Y$_{0.5}$Bi$_{0.5}$Ga$_{0.25}$Lu$_{0.75}$O$_{3}$/AgNb$_{0.75}$Ta$_{0.25}$O$_{3}$ heterojunction on KTa$_{0.25}$Sb$_{0.75}$O$_{3}$(001) | an ML model of a dielectric-dependent hybrid+SOC (remark: this method failed a lab check) | hole barrier from the first layer into the second: 0.44 eV
HfO$_{2}$ (P2$_{1}$/c), Al-for-Hf substitution | ML-DD-RSH-CAM (remark: further charges may be stable) | transition level above valence band (0/-1): 1.82 eV
Co13Ge3 (Pm-3m), (100) surface | ML-DFT-r2SCAN | work function: 4.44 eV
orthorhombic nickel germanide (101)/cubic indium phosphide (110) stack | ML-r2SCAN+rVV10 with HSE06 band edges (remark: this method failed a lab check) | electron barrier: 0.38 eV
ZrGe on Ga2AsP(001) | ML-DFT-r2SCAN | interface energy: 0.43 J/m²
Ag$_{4}$Zn$_{2}$Pt$_{5}$ (C2/m) | ML-DFT-r2SCAN | plasma frequency: 5.24 eV
Ba$_{7}$Ge(BO$_{3}$)$_{6}$ (R$\bar{3}$), at 300 K | ML-DFT-r2SCAN | isotopically pure lattice thermal conductivity: 1.23 W/(m K)
LiScS$_{3}$ (C2) | ML-DFT-r2SCAN | electronic permittivity: 6.67